# Machine-learning estimates (not simulated directly)

With ML-r2SCAN and HSE06, we obtain for YbBi2O4I [Pmma] an optical permittivity ε_opt of 5.35. With ML-r2SCAN+rVV10, we obtain for MgCd2Be2Te5 [P-3m1] a ΔEf of -0.48 eV/atom. With ML-r2SCAN, we obtain for a CaAg3(110) slab [Pmmn] a vacuum work function of 3.40 eV. With ML-r2SCAN, we obtain for HfNi2Sn2 [C2/m] a ΔEf of -0.32 eV/atom. Calculations on Cr and Eu on each other's sites in Ba3Eu2Cr2As2O5 [I4/mmm] (charge: 0) with ML-r2SCAN yield an E_f (close antisite pair) of 3.14 eV. With ML-r2SCAN+rVV10, we obtain for Cu(001) bonded to LiNbO3(11−20) (remark: this method failed a lab check) a separation work of 0.99 J/m². Calculations on the junction between In0.375Al0.625As0.1875P0.8125 and In0.9375Ga0.0625P grown on GaAs(001) with ML-HSE06 + spin-orbit coupling (remark: this method failed a lab check) yield a conduction band discontinuity ΔEc (positive if higher in the second layer) of -0.28 eV. With ML-r2SCAN, we obtain for a Ca3CrO4(110) slab [Pmmm] (from the bulk band edges) an ionization energy of 2.72 eV. With ML-r2SCAN, we obtain for NaSr2IO6 [P-1] an optical permittivity ε_opt of 3.17. Calculations on Li2Al2Zn4RuSe2S8 [P-1] with ML-r2SCANh yield a static dielectric constant κ of 8.4. Calculations on Li6CuO4 [P4_2/nmc] (at 300 K) with ML-r2SCAN+U yield a κL (isotopically pure) of 5.9 W/m·K. Calculations on HfThS4 (2L) with ML-r2SCAN+rVV10 (remark: this method failed a lab check) yield a work of adhesion (Wad) of 0.283 J/m². Calculations on the (150) surface of Nb3Ga [I-4] with ML-r2SCAN yield a surface energy σ of 2.19 J/m². With ML-r2SCAN, we obtain for Y3InO4 [Pm-3m] an estimated band-gap energy of 0.00 eV. Calculations on Ba2AlNbO6 [R-3m] with ML-GW (G0W0 from r2SCAN) yield an estimated band-gap energy of 4.92 eV. Calculations on a-Al18.6Si15Sc5.9O47.8N12.7 with an ML model of a learned potential yield a ρ of 2.91 g cm⁻³.